Machine-learning estimates, not calculations

| formula | theory | remark | interfacial work of separation [J m⁻²] |
|---|---|---|---|
| Ti (0001)/Na (100) junction | ML-predicted r2SCAN+rVV10 | - | 1.2 |
| TbN (100)/BAs (100) junction | ML-predicted r2SCAN+rVV10 | - | 2.5 |
| Ir (111)/ZnF2 (100) | ML-predicted r2SCAN+rVV10 | this method has passed no lab check, and failed one on pairs that react | 0.5 |
| NiSi (001)/IrO2 (100) junction | ML-predicted r2SCAN+rVV10 | - | 3.5 |
| P4/nmm LaOCl(001) on Pnma PbBi2S4(001) | ML-predicted r2SCAN+rVV10 | - | 0.3 |
| TiSi2 (021) (Cmcm)/Cr2AlC (0001) junction | ML-predicted r2SCAN+rVV10 | - | 4.5 |
| TiAl3 (001)/GdScO3 (100) junction | ML-predicted r2SCAN+rVV10 | this method failed a lab check: work of separation | 1.8 |
| CoSi2 (110)/AgInTe2 (110) junction | ML-predicted r2SCAN+rVV10 | this method failed a lab check: work of separation | 1.3 |
| TiRe (110)/TlF (100) junction | ML-predicted r2SCAN+rVV10 | this method failed a lab check: work of separation | 0.9 |
| Im-3m Li(110) on F-43m TiCoSb(110) | ML-predicted r2SCAN+rVV10 | this method failed a lab check: work of separation | 1.9 |
| Co2AlSi2 (11-20)/CaIr2P2 (10-10) junction | ML-predicted r2SCAN+rVV10 | this method failed a lab check: work of separation | 1.8 |
| hexagonal NbN (10-10)/SnNb2O6 (100) junction | ML-predicted r2SCAN+rVV10 | this method failed a lab check: work of separation | 0.4 |